Ga<sub>3</sub>BeCo<sub>6</sub>Ir<sub>2</sub> (space group P-4m2), (001) surface plane
functional: ML-r2SCAN
work function: 4.55 eV

TaLaGe<sub>2</sub> (space group Pnma)
functional: ML-r²SCAN+rVV10
E<sub>f</sub>: -0.61 eV per atom

MoScMgNaO<sub>6</sub> (space group P2<sub>1</sub>)
functional: ML-r2SCAN
hole effective mass: 6.2 m₀

amorphous Te66B20Ca14 oxynitride with 37% N
functional: ML-r²SCAN+rVV10
remark: a learned potential made the glass
mass density (ρ): 4.69 g/cm3

Al<sub>2</sub>Si<sub>4</sub>O<sub>11</sub> (space group P-1)
functional: ML-r²SCAN and r²SCAN+rVV10
high-frequency dielectric constant: 2.42

VMnScAs<sub>2</sub> (space group F222)
functional: ML-PBEsol + spin-orbit coupling
ρ(300 K): 93 μΩ-cm

interface between Mo<sub>3</sub>Ta and HfO<sub>2</sub>
functional: ML-r2SCAN
remark: a learned potential made the glass; this method failed a lab check
gate electrode EWF: 3.82 eV

P3N5 (space group Imm2)
functional: ML-HSE06
high-frequency dielectric constant: 4.52